# Values estimated by a neural network for known or invented materials (not simulated directly)

We ran ML-r2SCAN+rVV10 and r2SCAN on ordered Mg0.5Cd0.5Se in Cm and found that its mean polar LO phonon energy is 30.1 meV.
When CdSb in Pbca is calculated with ML-DFT (r2SCAN), the mean polar LO phonon energy is 13.4 meV.